Calculated results with some random noise added

Crystal & Symmetry & System & Theory & Remark & Result \\
\hline
monoclinic HfO2 & P2_1/c, #14 & complex of a Hf-site vacancy and Si incorporated on the Hf sublattice & approximate HSE06 & Si_Hf–v_Hf can rearrange into a lower defect & complex binding energy (positive if bound) for (Si(Hf)–V(Hf))′′′ from Si(Hf)× + V(Hf)′′′ 2.22 eV \\
diamond cubic Si & - & complex of N in an interstitial position and N in an interstitial position & approximate HSE06 & - & complex binding energy (positive if bound) for EF at the CBM 3.05 eV \\
4H-SiC & P63mc & F on C's site next to Sc on Si's site & approximate HSE06 & - & complex binding energy (positive if bound) for neutral pair from neutral constituents 3.94 eV \\